Machine-learning estimates, not calculations

According to ML-r2SCAN+rVV10, Cmcm NbB(001) on I4/mmm In(110) has a work of separation W_sep of 2.3 J/m^2.

According to ML-r2SCAN+rVV10, lead selenide (110) covered by silicon(110) has a work of separation W_sep of 1.13 J/m^2.

According to ML-r2SCAN+rVV10, copper aluminum ditelluride (001) covered by iridium(100) (remark: this method failed a lab check: work of separation) has a work of separation W_sep of 3.31 J/m^2.

At the ML-r2SCAN+rVV10 level, copper indium oxide (01-12) covered by platinum manganese (001) (remark: this method failed a lab check: work of separation) shows a work of separation W_sep of 2.08 J/m^2.

At the ML-r2SCAN+rVV10 level, nickel germanide (011) covered by Pd7Se4(010) shows a work of separation W_sep of 2.39 J/m^2.

At the ML-r2SCAN+rVV10 level, P4/mmm PdHg(111) on Pnma NiSi(111) shows a work of separation W_sep of 2.94 J/m^2.

At the ML-r2SCAN+rVV10 level, aluminum nitride (11-20) covered by ZnPdF6(01-12) shows a work of separation W_sep of 2.69 J/m^2.

At the ML-r2SCAN+rVV10 level, Fm-3m TiC(100) on Im-3m W(100) shows a work of separation W_sep of 6.27 J/m^2.

According to ML-r2SCAN+rVV10, silicon(110) covered by HoMg(100) (remark: this method failed a lab check: work of separation) has a work of separation W_sep of 3.21 J/m^2.

At the ML-r2SCAN+rVV10 level, nickel(II) sulfide (10-11) covered by ZrRu(110) shows a work of separation W_sep of 3.1 J/m^2.

At the ML-r2SCAN+rVV10 level, P63/mmc PtSb(10-10) on Pm-3m ThRh3(100) shows a work of separation W_sep of 3.15 J/m^2.

According to ML-r2SCAN+rVV10, titanium diantimonide (110) covered by nickel monoboride (010) has a work of separation W_sep of 2.04 J/m^2.

According to ML-r2SCAN+rVV10, calcium hydride bromide (001) covered by vanadium diboride (10-11) (remark: this method failed a lab check: work of separation) has a work of separation W_sep of 0.3 J/m^2.

According to ML-r2SCAN+rVV10, Na2PtO2(010) covered by AuSn(10-11) (remark: this method failed a lab check: work of separation) has a work of separation W_sep of 1.04 J/m^2.

According to ML-r2SCAN+rVV10, strontium hydride bromide (001) covered by cesium chloride (100) has a work of separation W_sep of 0.39 J/m^2.

At the ML-r2SCAN+rVV10 level, scandium trialuminide (111) covered by Pd3Sn(111) shows a work of separation W_sep of 3.41 J/m^2.